Estimates, from a fitted model

# ML-estimated bandgap [electron-volts]; ML-estimated Debye temperature [K]; ML-estimated bulk modulus [GPa]
SrSiAs$_{2}$Se$_{8}$ = 1.77, 179, 24.7
RbSbS$_{2}$O$_{8}$ = 4.62, 255, 22.8
Cd0.42Zn0.58S = 2.96, 276, 69
CsSnHgSe3 = 1.87, 123, 16.9
Li2MoS4 = 2.23, 235, 18.3
DySrAgTe$_{3}$ = 1.45, 179, 39.7
Hg$_{0.95}$Cr$_{0.05}$Cl$_{2}$ = 3.60, 118, 17.3
GaSb0.46As0.54 = 0.79, 302, 66